Rough figures, taken from calculations and perturbed at random

4H-SiC in P63mc, hexagonal, Ge atom occupying a Si lattice site paired with Si on the C site; approximate HSE06 (remark: Ge_Si–Si_C(+1) can rearrange into a lower defect; Ge_Si–Si_C(0) can rearrange into a lower defect); donor level (0/+) below E_c 3 eV
m-HfO2, Ca atom occupying a Hf lattice site paired with a Lu atom occupying a Hf lattice site; approximate HSE06 (remark: the host may rearrange around Ca_Hf–Lu_Hf(+1); the host may rearrange around Ca_Hf–Lu_Hf(0)); donor level (0/+) below E_c 6.06 eV
hexagonal La2O3, Hf atom occupying a La lattice site; approximate HSE06; transition level (-/+) below E_c 0.47 eV